Surrogate-model predictions for possibly hypothetical materials

Formula; Theory; Remark; Result
InAlAs (56.25% In)/InGaP (68.75% In) heterostructure, (001) orientation, at the in-plane lattice constant of In0.1875Ga0.8125Sb; ML-HSE06+SOC; this method failed a lab check; barrier height for electrons going from In0.5625Al0.4375As to In0.6875Ga0.3125P -0.09 eV
AlGaAs (62.5% Al)/Hg0.3125Zn0.6875S0.5625Se0.4375 heterostructure, (001) orientation, at the in-plane lattice constant of In0.125Ga0.875P; ML-HSE06+SOC; this method failed a lab check; barrier height for electrons going from Al0.625Ga0.375As to Hg0.3125Zn0.6875S0.5625Se0.4375 -0.64 eV
Al0.1875Ga0.8125As0.6875P0.3125/In0.0625Al0.75Ga0.1875As0.8125P0.1875 heterostructure, (110) orientation, at the in-plane lattice constant of Zn0.125Mg0.875S; ML-HSE06+SOC; this method failed a lab check; barrier height for electrons going from Al0.1875Ga0.8125As0.6875P0.3125 to In0.0625Al0.75Ga0.1875As0.8125P0.1875 -0.20 eV
InAlP (93.75% In)/AlAsSb (50% Sb) heterostructure, (001) orientation, at the in-plane lattice constant of GaAs; ML-HSE06+SOC; this method failed a lab check; barrier height for electrons going from In0.9375Al0.0625P to AlAs0.5Sb0.5 0.16 eV
GaAsSb (81.25% Sb)/InAlAs (50% In) heterostructure, (001) orientation, at the in-plane lattice constant of GaAs; ML-HSE06+SOC; this method failed a lab check; barrier height for electrons going from GaAs0.1875Sb0.8125 to In0.5Al0.5As -0.08 eV
SiGe (28.125% Ge)/SiGe (31.25% Ge) heterostructure, (001) orientation, at the in-plane lattice constant of Si; ML-HSE06+SOC; this method failed a lab check; barrier height for electrons going from Si0.71875Ge0.28125 to Si0.6875Ge0.3125 0.01 eV
GaSb/AlGaSb (6.25% Al) heterostructure, (110) orientation, at the in-plane lattice constant of GaSb; ML-HSE06+SOC; this method failed a lab check; barrier height for electrons going from GaSb to Al0.0625Ga0.9375Sb 0.02 eV
InGaAs (81.25% In)/AlGaAs (25% Al) heterostructure, (001) orientation, at the in-plane lattice constant of GaAs; ML-HSE06+SOC; this method failed a lab check; barrier height for electrons going from In0.8125Ga0.1875As to Al0.25Ga0.75As 0.74 eV
HgZnTe (50% Hg)/ZnCdTe (37.5% Zn) heterostructure, (110) orientation, at the in-plane lattice constant of CdTe; ML-HSE06+SOC; this method failed a lab check; barrier height for electrons going from Hg0.5Zn0.5Te to Zn0.375Cd0.625Te 0.58 eV
InGaP (37.5% In)/SiGe (31.25% Ge) heterostructure, (001) orientation, at the in-plane lattice constant of Ge; ML-HSE06+SOC; this method failed a lab check; barrier height for electrons going from In0.375Ga0.625P to Si0.6875Ge0.3125 -0.61 eV
In0.3125Ga0.6875As0.4375Sb0.5625/Cd0.3125Mg0.6875S0.4375Se0.5625 heterostructure, (001) orientation, at the in-plane lattice constant of InAs0.3125P0.6875; ML-HSE06+SOC; this method failed a lab check; barrier height for electrons going from In0.3125Ga0.6875As0.4375Sb0.5625 to Cd0.3125Mg0.6875S0.4375Se0.5625 0.35 eV
In0.4375Ga0.5625As0.1875P0.8125/In0.4375Al0.0625Ga0.5P heterostructure, (001) orientation, at the in-plane lattice constant of GaAs; ML-HSE06+SOC; this method failed a lab check; barrier height for electrons going from In0.4375Ga0.5625As0.1875P0.8125 to In0.4375Al0.0625Ga0.5P 0.16 eV
AlAsSb (6.25% Sb)/GaAsP (31.25% P) heterostructure, (001) orientation, at the in-plane lattice constant of GaAs; ML-HSE06+SOC; this method failed a lab check; barrier height for electrons going from AlAs0.9375Sb0.0625 to GaAs0.6875P0.3125 0.11 eV
Ge/Zn0.1875Mg0.8125S on Si(001); ML-HSE06+SOC; this method failed a lab check; barrier height for electrons going from Ge to Zn0.1875Mg0.8125S 0.29 eV
InGaAs (62.5% In)/Al0.1875Ga0.8125As0.6875Sb0.3125 heterostructure, (001) orientation, at the in-plane lattice constant of InP; ML-HSE06+SOC; this method failed a lab check; barrier height for electrons going from In0.625Ga0.375As to Al0.1875Ga0.8125As0.6875Sb0.3125 0.56 eV
Zn0.5625Mg0.4375S0.375Te0.625/InAsP (62.5% P) heterostructure, (110) orientation, at the in-plane lattice constant of GaSb; ML-HSE06+SOC; this method failed a lab check; barrier height for electrons going from Zn0.5625Mg0.4375S0.375Te0.625 to InAs0.375P0.625 -0.97 eV
Si0.75Ge0.1875Sn0.0625/SiSn (3.125% Sn) heterostructure, (001) orientation, at the in-plane lattice constant of Ge; ML-HSE06+SOC; this method failed a lab check; barrier height for electrons going from Si0.75Ge0.1875Sn0.0625 to Si0.96875Sn0.03125 -0.22 eV
InAlAs (50% In)/Hg0.375Mg0.625Se0.75Te0.25 heterostructure, (110) orientation, at the in-plane lattice constant of InP; ML-HSE06+SOC; this method failed a lab check; barrier height for electrons going from In0.5Al0.5As to Hg0.375Mg0.625Se0.75Te0.25 -0.30 eV
Si0.09375Ge0.90625/Hg0.125Zn0.875S0.125Se0.875 on InP(110); ML-HSE06+SOC; this method failed a lab check; barrier height for electrons going from Si0.09375Ge0.90625 to Hg0.125Zn0.875S0.125Se0.875 0.15 eV
InGaP (31.25% In)/CdMgS (6.25% Cd) heterostructure, (110) orientation, at the in-plane lattice constant of MgS0.9375Te0.0625; ML-HSE06+SOC; this method failed a lab check; barrier height for electrons going from In0.3125Ga0.6875P to Cd0.0625Mg0.9375S 0.40 eV
Si0.3125Ge0.625Sn0.0625/SiGe (90.625% Ge) heterostructure, (001) orientation, at the in-plane lattice constant of Ge; ML-HSE06+SOC; this method failed a lab check; barrier height for electrons going from Si0.3125Ge0.625Sn0.0625 to Si0.09375Ge0.90625 0.05 eV
HgCdS (18.75% Hg)/MgSe heterostructure, (001) orientation, at the in-plane lattice constant of In0.375Al0.625As; ML-HSE06+SOC; this method failed a lab check; barrier height for electrons going from Hg0.1875Cd0.8125S to MgSe 1.48 eV
In0.125Al0.875As0.8125Sb0.1875/ZnSe heterostructure, (001) orientation, at the in-plane lattice constant of In0.5Al0.5As; ML-HSE06+SOC; this method failed a lab check; barrier height for electrons going from In0.125Al0.875As0.8125Sb0.1875 to ZnSe -0.35 eV
In0.8125Al0.1875As0.5625P0.4375/InGaP (93.75% In) heterostructure, (001) orientation, at the in-plane lattice constant of InP; ML-HSE06+SOC; this method failed a lab check; barrier height for electrons going from In0.8125Al0.1875As0.5625P0.4375 to In0.9375Ga0.0625P 0.01 eV